ML estimates.

the mercury magnesium telluride HgMg4Te5 (R3m) was studied in ML-r2SCAN+rVV10, where its highest long-wavelength LO phonon frequency ωLO equals 295 cm-1.
GdSBr (Pmmn) was studied in ML-r2SCAN+rVV10, where its highest long-wavelength LO phonon frequency ωLO equals 330 cm-1.
Within ML-r2SCAN+rVV10, Mg2Al2C2S (R-3m) is found to have a highest long-wavelength LO phonon frequency ωLO of 791 cm-1.
Mg3(BSe3)2 (I-42m) was studied in ML-r2SCAN, where its highest long-wavelength LO phonon frequency ωLO equals 639 cm-1.
Within ML-r2SCAN+rVV10, the mercury bismuth aluminum selenide HgBiAlSe4 (I-4) is found to have a highest long-wavelength LO phonon frequency ωLO of 381 cm-1.
SrZr(BO3)2 (R-3c) was studied in ML-r2SCAN, where its highest long-wavelength LO phonon frequency ωLO equals 1391 cm-1.
Within ML-r2SCAN, Na4Li8Al2BrClO8 (P-1) is found to have a highest long-wavelength LO phonon frequency ωLO of 829 cm-1.
SrSi7P10 (P1) was studied in ML-r2SCAN, where its highest long-wavelength LO phonon frequency ωLO equals 543 cm-1.
the potassium strontium palladium fluoride KSr4PdF15 (P-1) was studied in ML-r2SCAN, where its highest long-wavelength LO phonon frequency ωLO equals 584 cm-1.
the radium calcium zirconium oxide Ra4CaZrO8 (R3c) was studied in ML-r2SCAN, where its highest long-wavelength LO phonon frequency ωLO equals 665 cm-1.
Within ML-r2SCAN, Eu5O4(SeO3)2Br3 (C2/m) is found to have a highest long-wavelength LO phonon frequency ωLO of 872 cm-1.
the manganese barium fluoride MnBa2F6 (P-1) was studied in ML-r2SCAN+U, where its highest long-wavelength LO phonon frequency ωLO equals 438 cm-1.